ML-r2SCAN gives Sc6Zn3P4Pt2Au3 (space group I-4m2) an interband imaginary permittivity ε″ at 0.75 eV of 21.
ML-r2SCAN predicts that AuRhSe4 (space group P2/m) has an interband imaginary permittivity ε″ at 0.75 eV of 2.5.
ML-r2SCAN predicts that Sn2Co2Zn (space group P31m) has an interband imaginary permittivity ε″ at 0.75 eV of 33.
ML-r2SCAN+rVV10 predicts that FeInSn2Te (space group P4/mmm) has an interband imaginary permittivity ε″ at 0.75 eV of 10.
ML-r2SCAN+U predicts that NiCaO3 (space group R-3c) has an interband imaginary permittivity ε″ at 0.75 eV of 15.
ML-r2SCAN gives MgBi2Au2 (space group R3m) an interband imaginary permittivity ε″ at 0.75 eV of 34.
ML-r2SCAN predicts that Si5In4 (space group P63/mcm) has an interband imaginary permittivity ε″ at 0.75 eV of 40.
ML-r2SCAN predicts that YAu3Ga2 (space group Pnma) has an interband imaginary permittivity ε″ at 0.75 eV of 56.
ML-r2SCAN predicts that MgPt9Al2 (space group P4/mmm) has an interband imaginary permittivity ε″ at 0.75 eV of 33.
ML-r2SCAN gives Zn2Ir2Sn (space group Immm) an interband imaginary permittivity ε″ at 0.75 eV of 23.
ML-r2SCAN gives ZnRh8 (space group I4/mmm) an interband imaginary permittivity ε″ at 0.75 eV of 137.
ML-r2SCAN gives Y5PdIn2 (space group Pbam) an interband imaginary permittivity ε″ at 0.75 eV of 46.
ML-r2SCAN predicts that Pd7Zn3 (space group C2/m) has an interband imaginary permittivity ε″ at 0.75 eV of 53.
ML-r2SCAN gives CaRh4In2Mg (space group P-3m1) an interband imaginary permittivity ε″ at 0.75 eV of 35.
ML-r2SCAN predicts that Pt8AlSnGe6 (space group Pm) has an interband imaginary permittivity ε″ at 0.75 eV of 27.
ML-r2SCAN predicts that CaPd8C4 (space group I4/m) has an interband imaginary permittivity ε″ at 0.75 eV of 37.